Surrogate-model predictions

Crystal  Symmetry  System  Theory  Remark  Result
Yb₄Ge₂₃  Pm-3n, no. 223  -  ML-r²SCAN, quasi-harmonic to first order  -  mean linear thermal expansion coefficient at 300 K from r2SCAN 12.7 ppm/K
manganese in cobalt at 550 K  -  -  ML-r2SCAN  -  free energy of grain boundary segregation -0.25 eV
amorphous Si44B32P24 oxide  -  -  ML-r2SCAN  a learned potential made the glass  εs 3.97
Mg₄Ag₁₅In  P4/mmm, no. 123  neutral missing In atom, In-rich  ML-r2SCAN  -  E_f 1.15 eV
PdS₂ monolayer in contact with NbS₂  -  -  ML-r²SCAN+rVV10 with HSE06 band edges  this method failed a lab check  barrier height ΦBn 1.66 eV
Y₄Ag₃Ga  Pmm2, no. 25  -  ML-r2SCAN  -  ΔHf -0.39 eV/atom
Ti₇MoN₈  P4/mmm, no. 123  -  ML-r2SCAN  -  plasma frequency 6.09 eV
Pd₅Pt₂(112) surface  C2/m, no. 12  -  ML-r2SCAN  -  surface energy γ 1.59 J/m²
Im-3m Mo(110) on Fm-3m ThO2(111)  -  -  ML-r²SCAN+rVV10 with HSE06 band edges  this method failed a lab check  barrier height ΦBn 1.95 eV
Y₃Ir₂Si₂  P-6m2, no. 187  -  ML-r2SCAN  -  B0 116 GPa
largely disordered Lu3Nb on amorphous SiO2  -  -  ML-r2SCAN  a learned potential made the glass  work per unit area to separate the interface without relaxation 4.08 J/m²
Nb₄ReN₂  I4/mmm, no. 139  -  ML-r2SCAN  -  ΔHf -0.85 eV/atom
Sn₂V₃S₆  C2, no. 5  -  ML-r²SCAN+rVV10  -  static dielectric constant κ 31.8
a-La₀.₆Mg₀.₄O₁.₃ gate dielectric on Si  -  -  ML-r²SCAN with hybrid band edges  a learned potential made the glass; this method failed a lab check  electron barrier height 1.79 eV
amorphous Sn85Si8In7 oxide  -  -  ML-r²SCAN+rVV10  a learned potential made the glass  mass per unit volume 6.26 g/cm3
trigonal Sc₂C(10-10)/cubic Rb₂S(110) stack, coincidence cell 2  -  -  ML-r²SCAN+rVV10  this method failed a lab check  work of separation 0.88 J/m²
ZrTaBe4  F-43m  (110) surface  ML-r2SCAN  -  surface energy γ 2.50 J/m²
Zn₀.₃₇₅Mg₀.₆₂₅Se₀.₃₇₅Te₀.₆₂₅/InAs₀.₃₇₅P₀.₃₇₅Sb₀.₂₅ heterojunction on InAs(110)  -  -  ML-HSE06 + SOC  this method failed a lab check  valence band offset Ev(first layer) − Ev(second layer) -0.89 eV
MgFeNiGe₂Pd(20-1) surface  Cm, no. 8  -  ML-RPBE  -  *CO adsorption energy ΔE from RPBE -1.14 eV
Mg₃B₂P₅H₂₄(101) surface  Pm, no. 6  -  ML-r²SCAN+rVV10  -  surface energy γ 0.17 J/m²
glassy germanium-tellurium-sulfur (26 at.% Ge, 7 at.% Te and 67 at.% S)  -  -  ML-r²SCAN+rVV10  a learned potential made the glass  Young's modulus E 13.2 GPa
Ti₃Ni₃Sn₃Sb₄As₈  I-43d, no. 220  at 300 K  ML-r2SCAN  -  phonon thermal conductivity of the isotopically pure crystal 2.66 W/m-K
TlSCN(10-10) surface  P6₃mc, no. 186  -  ML-r2SCAN  -  surface energy γ 0.09 J/m²
TiS₃ monolayer in contact with Cu(100)  -  -  ML-r²SCAN+rVV10  -  energy per unit area to separate the interface into unrelaxed slabs 1.55 J/m²
InP₀.₁₂₅As₀.₈₇₅/InP₀.₇₅As₀.₂₅ heterojunction on GaSb(001)  -  -  ML-HSE06 + SOC  this method failed a lab check  conduction band offset Ec(second layer) − Ec(first layer) 0.29 eV
Tm₂Ag₂Ga(001) surface  P2/m, no. 10  -  ML-r2SCAN  -  surface energy γ 1.23 J/m²
Sr₆Cu₄Sn₃Sb₉Au₈  P-1, no. 2  -  ML-r2SCAN  -  ΔHf -0.57 eV/atom
amorphous Sn45W45C10 at 2.492 g/cm³  -  -  ML-r²SCAN+rVV10  a learned potential made the glass  Young's modulus E 116 GPa
glassy Si-Y-Hf-O (cation ratio Si:Y:Hf = 63:19:18)  -  -  ML-r²SCAN+rVV10  a learned potential made the glass  Young's modulus E 83 GPa
MoNBr₂  Ama2, no. 40  N on the Mo site  ML-r²SCAN with HSE06 band edges  further charges may be stable  (+1/0) defect level above the top of the valence band 0.54 eV
MgS₀.₄₃₇₅Se₀.₃₁₂₅Te₀.₂₅/In₀.₈₇₅Al₀.₁₂₅As₀.₁₂₅P₀.₈₇₅ heterojunction on InAs₀.₆₂₅P₀.₃₇₅(001)  -  -  ML-HSE06 + SOC  this method failed a lab check  conduction band offset Ec(second layer) − Ec(first layer) -0.84 eV
glassy Si₃₂.₆Al₃.₆O₄₉.₇N₁₄  -  -  ML-r²SCAN+rVV10  a learned potential made the glass  per-atom formation energy -2.48 eV/atom